compound; functional; remark; Young's modulus E [GPa]
amorphous Fe₀.₈₂Si₀.₁B₀.₀₈; ML-r2SCAN meta-GGA; "a learned potential made the glass; the modulus is about 15% above a fully relaxed glass's"; 156
amorphous Ba₀.₅₈Si₀.₄₂O₁.₄₂; ML-r²SCAN+rVV10; a learned potential made the glass; 49.6
amorphous Ta₀.₇₆Hf₀.₁₈Si₀.₀₆O₂.₃₈; ML-r²SCAN+rVV10; a learned potential made the glass; 96
amorphous Ge22Te61Sn17; ML-r²SCAN+rVV10; a learned potential made the glass; 24.7
amorphous Ge₀.₁₅Sb₀.₁₅Te₀.₇; ML-r²SCAN+rVV10; a learned potential made the glass; 21.1
amorphous Fe₀.₄₁Ta₀.₀₅B₀.₅₄; ML-r2SCAN meta-GGA; "a learned potential made the glass; the modulus is about 15% above a fully relaxed glass's"; 244
amorphous hafnium aluminum oxynitride (Al/(Hf+Al) = 0.46, N/(N+O) = 0.4); ML-r²SCAN+rVV10; a learned potential made the glass; 168
amorphous Na₀.₅₁Ge₀.₁₁Si₀.₃₈; ML-r²SCAN+rVV10; a learned potential made the glass; 33.9
amorphous Zr₀.₆₃H₀.₃₇ (ρ = 2.102 g/cm³); ML-r²SCAN+rVV10; a learned potential made the glass; 90
amorphous In₀.₃₉Bi₀.₁₉As₀.₁₅Te₀.₂₇; ML-r²SCAN+rVV10; a learned potential made the glass; 33.9
amorphous lanthanum aluminum oxynitride (Al/(La+Al) = 0.45, N/(N+O) = 0.66); ML-r²SCAN+rVV10; a learned potential made the glass; 97
amorphous Ge₀.₄₈Sb₀.₁₅Se₀.₃₇; ML-r²SCAN+rVV10; a learned potential made the glass; 37.0
amorphous Ni₀.₅₉Hf₀.₃₅Ca₀.₀₆; ML-r2SCAN meta-GGA; "a learned potential made the glass; the modulus is about 15% above a fully relaxed glass's"; 91
amorphous Al₀.₅₆Y₀.₃₆H₀.₀₈ (ρ = 2.889 g/cm³); ML-r²SCAN+rVV10; a learned potential made the glass; 113
amorphous Al₀.₅₄Zr₀.₃B₀.₁₆O₁.₆₅; ML-r²SCAN+rVV10; a learned potential made the glass; 133
amorphous Sn₀.₈₃W₀.₀₉Ga₀.₀₈O₂.₀₅; ML-r²SCAN+rVV10; a learned potential made the glass; 119
amorphous Zr₀.₄₅Pd₀.₀₈N₀.₄₇; ML-r2SCAN meta-GGA; "a learned potential made the glass; the modulus is about 15% above a fully relaxed glass's"; 160
amorphous Ti₀.₅₈Sr₀.₃₁Si₀.₁₁; ML-r²SCAN+rVV10; a learned potential made the glass; 39.0
amorphous silicon aluminum oxynitride (Al/(Si+Al) = 0.27, N/(N+O) = 0.13); ML-r²SCAN+rVV10; a learned potential made the glass; 99
amorphous Ge₀.₅₂Te₀.₁₉Se₀.₂₉; ML-r²SCAN+rVV10; a learned potential made the glass; 31.6
amorphous Si41N45C14 at 3.017 g/cm³; ML-r²SCAN+rVV10; a learned potential made the glass; 284
amorphous Sr₀.₅₃Hf₀.₂Lu₀.₁₄Zr₀.₁₃O₁.₄; ML-r²SCAN+rVV10; a learned potential made the glass; 79
amorphous Si83C17 at 3.217 g/cm³; ML-r²SCAN+rVV10; a learned potential made the glass; 216
amorphous Al₀.₆₉Si₀.₁₆Hf₀.₁₅O₁.₆₆; ML-r²SCAN+rVV10; a learned potential made the glass; 140